These notes report only estimates from a machine-learned model of what the named methods would give, not calculations or measurements. Some random noise has been added.

As for carbon on the Ge sublattice located at the Ge(110)/Ru boundary (remark: an idealized interface), the interface segregation energy with surrogate DFT (r2SCAN) comes out at -0.9 eV.
For an interface between Y₃Ge₅ and Si(111) containing an extra platinum atom between lattice sites (remark: an idealized interface), surrogate DFT (r2SCAN) gives the bulk-to-interface segregation energy as -1.43 eV.
Surrogate DFT (r2SCAN) puts the interface segregation energy (referenced to the dopant inside the semiconductor, negative if the best interface site attracts it) for a single beryllium atom replacing Si at the plane of contact between Lu and Si(001) (remark: an idealized interface) at -2.4 eV.
If surrogate DFT (r2SCAN) is used for tellurium occupying one Si site at the interface of Si(111) with an overlayer of Mo (remark: an idealized interface), the resulting segregation energy (energy change on moving the dopant from inside the semiconductor to its most stable interface site) is -2.0 eV.
Note on fluorine at an interstitial site where ZrW₂ meets Si(110) (remark: an idealized interface): interfacial segregation energy with surrogate DFT (r2SCAN) is -1.5 eV.
The surrogate DFT (r2SCAN) prediction for the interfacial segregation energy (energy at the preferred interface site, taking the semiconductor interior as zero) of the ZrGe₂/SiGe(001) heterointerface hosting arsenic occupying one Si site (remark: an idealized interface) is -0.2 eV.
With the surrogate DFT (r2SCAN) functional, the segregation energy (dopant energy at the best interface site minus that inside the semiconductor) for the Mo_i defect at the interface of SiGe(110) with an overlayer of Yb (remark: an idealized interface) works out to about -1.5 eV.
In this work, the segregation energy (dopant energy at the best interface site minus that inside the semiconductor) for the beryllium-on-Ge substitution in the interfacial region of La₅Si₃ (relaxed from COD 1531377)/Ge(001) (remark: an idealized interface) at the surrogate DFT (r2SCAN) level is -1.5 eV.
